{"formula": "HfGeTe4(010) [Cmc21] grown on Ag2SiO3(010) [P212121], coincidence cell 2", "xc": "ML-r2SCAN+rVV10", "remark": "this method failed a lab check", "work of separation [J/m²]": 0.64}
{"formula": "C1 S1 Ta2(0001) slab", "sg": "P63/mmc", "xc": "ML-r2SCAN", "surface energy [J/m2]": 0.76}
{"formula": "Ba0.5Ca0.5Hf0.25Sn0.75O3/CaSnO3 interface on a (001) SrTiO3 substrate", "xc": "an ML model of a dielectric-dependent hybrid + spin-orbit coupling", "remark": "this method failed a lab check", "electron barrier from the first layer into the second [eV]": -0.36}
{"formula": "In2 Mg5 Sn1", "sg": "I4/mmm", "xc": "ML-r2SCAN", "plasma frequency [eV]": 7.35}
{"formula": "C7 Nb4 Ta2 Zn2 Zr4", "sg": "R-3m", "xc": "ML-r2SCAN", "plasma frequency [eV]": 2.72}
{"formula": "amorphous Al54In29Se17 oxide", "xc": "ML-r2SCAN+rVV10", "remark": "a learned potential made the glass", "density [g/cm³]": 4.63}
{"formula": "Ce1 La1 O4", "sg": "P-6m2", "case": "neutral lanthanum vacancy, under lanthanum-rich conditions", "xc": "ML-r2SCAN", "formation energy [eV]": 13.45}
{"formula": "La2GdSi4Ru2C", "sg": "P21/m", "xc": "ML-r2SCAN", "phonon-limited resistivity at 300 K [μΩ cm]": 64}
{"formula": "glassy cobalt-iron-boron (37 at.% Co, 37 at.% Fe and 26 at.% B)", "xc": "ML-r2SCAN", "remark": "a learned potential made the glass", "density [g/cm³]": 7.71}
{"formula": "SnS monolayer in contact with HfTe2", "xc": "ML-r2SCAN+rVV10 with HSE06 band edges", "remark": "this method failed a lab check", "electron barrier [eV]": 1.73}
{"formula": "OsB2–diamond(111) interface", "xc": "ML-r2SCAN", "interface energy [J/m²]": 3.63}
{"formula": "Cu1 Ir1 Ni6(111) slab", "sg": "Fm-3m", "xc": "ML-RPBE", "adsorption energy of COOH by RPBE [eV]": -0.72}
{"formula": "InAlAs (In content 81.25%)/In0.875Al0.0625Ga0.0625As interface on a (001) In0.25Ga0.75As substrate", "xc": "ML-HSE06 + spin-orbit coupling", "remark": "this method failed a lab check", "hole barrier from the first layer into the second [eV]": -0.08}
{"formula": "Nb1 O4 Y1", "sg": "C2/c", "case": "carbon-on-oxygen substitution", "xc": "ML-HSE06", "remark": "further charges may be stable", "transition level above valence band (0/-1) [eV]": 3.18}
{"formula": "Tl(0001) on CuAlO2(01−12) (delafossite structure)", "xc": "ML-r2SCAN+rVV10", "remark": "this method failed a lab check", "work of separation [J/m²]": 0.61}
{"formula": "ScTe3", "sg": "P21/m", "xc": "ML-r2SCAN+rVV10", "bulk modulus [GPa]": 32.2}
{"formula": "BaSnO3(100) [Pm-3m] grown on Al5C3N(0001) [P63/mmc]", "xc": "ML-r2SCAN+rVV10", "remark": "this method failed a lab check", "work of separation [J/m²]": 2.05}
{"formula": "walstromite (BaCa2Si3O9)", "case": "hydrogen interstitial defect, in the growth environment that most promotes this defect", "xc": "ML-r2SCAN with HSE06 band edges", "remark": "further charges may be stable", "formation energy with Fermi level in mid gap [eV]": 1.21}
{"formula": "Ge8 La4 Li1 Si2", "sg": "R3", "xc": "ML-r2SCAN", "phonon-limited resistivity at 300 K [μΩ cm]": 87}
{"formula": "YB2(10-11) [P6/mmm] grown on GdGaO3(100) [Pnma]", "xc": "ML-r2SCAN+rVV10", "remark": "this method failed a lab check", "work of separation [J/m²]": 2.18}
{"formula": "Ba0.5Pb0.5Ti0.75Ge0.25O3/PbHf0.5Ti0.5O3 on AgSbO3(001)", "xc": "an ML model of a dielectric-dependent hybrid + spin-orbit coupling", "remark": "this method failed a lab check", "hole barrier from the first layer into the second [eV]": -0.20}
{"formula": "monolayer PtS2 on Mo(110)", "xc": "ML-r2SCAN+rVV10", "unrelaxed work of separation [J/m²]": 2.34}
{"formula": "ZrNi3(0001) [P63/mmc] contact on GeSe(100) [Pnma]", "xc": "ML-r2SCAN+rVV10 with HSE06 band edges", "remark": "this method failed a lab check", "electron barrier [eV]": 0.42}
{"formula": "Fe1 I1 N47 Ru11", "sg": "P63", "xc": "ML-HSE06", "estimated band gap [eV]": 0.92}